Estimates, from a fitted model

ML-estimated volume per atom [Å³]
CuH4C6Br2N2 = 13.7
Si5HSBrN3Cl = 18.8
Nb0.02P2.98N5 = 9.8
YEr = 32
Ho2Sr2O5 (Pna21, #33) = 15.6
S2HfSi = 18.8
Rb6Sn3As5 (Pmmn, #59) = 36
La2AgTeO6 (P21/c) = 14.3
KAlGeH2O5 (Pna21) = 12.2
Nb4SiTe8 = 26
Mn0.8Pd0.2Se2O5 = 14.5
CdH9C4SBr2 = 13.0
Mn2AgB2 = 10.6
Na5Mo5H3O14 = 11.1
Cs3Mo3As = 32
AlH2Ti2Br3N = 17.2
Ta2BF13 = 14.1
SrAlMo2O9 = 15.0
Co1.02Ta3B0.3O5.7 = 11.4
LiH5C2IN = 13.0
Ga2Si3Se3O18 = 13.3
Pt2Ge = 16.1
PtC4S2Cl2 = 21
SrZn6Au12 = 17.3